Predictions of a model fitted to DFT (not first-principles results).

ML-DFT-r2SCAN run on tetragonal HfZrFe2Ru2Si2 (No. 115) finished: formation enthalpy = -0.5 eV/atom
ML-r²SCAN+rVV10 run on amorphous Si34B56H10 at 2.191 g/cm³ (remark: a learned potential made the glass) finished: modulus of elasticity = 151 GPa
ML-DFT-r2SCAN run on tetragonal NiMg4Pt2Ga (102) surface (No. 140) finished: surface energy σ = 1.2 J/m2
ML-DFT-r2SCAN run on monoclinic Na2GaIO6 (No. 14) finished: r2SCAN electronic dielectric constant = 3.9
ML-r²SCAN and r²SCAN+rVV10 run on C18H16N2O2 (P-1) finished: static dielectric constant κ = 4.1
ML-DFT-r2SCAN run on monoclinic K3BS3 (No. 14) finished: r2SCAN electronic dielectric constant = 3.2
ML-TASK run on Mg3SrSn4O12 (Cm) finished: estimated E_gap = 4.0 eV
ML-r²SCAN with HSE06 band edges run on ScSe/diamond (111) metal-semiconductor junction (remark: this method failed a lab check) finished: Schottky barrier to the conduction band = 4.2 eV
an ML model of a learned potential run on amorphous As56Al20Sr15Sc9 oxide finished: density = 3.7 g/cm^3
ML-r²SCAN+rVV10 with HSE06 band edges run on cubic C (111) with a tetragonal Si3Ge (112) [diamond structure (110)] overlayer finished: valence band offset (film relative to the substrate) = 0.7 eV
ML-DFT-r2SCAN run on PtGe2/AlP (001) metal-semiconductor junction finished: interfacial energy per unit area (γ_int) = 0.8 J/m2
ML-HSE06 with spin-orbit coupling where it matters, over all directions run on GaAlSnO5 (P1), carriers: electrons finished: electron effective mass = 0.3 m_e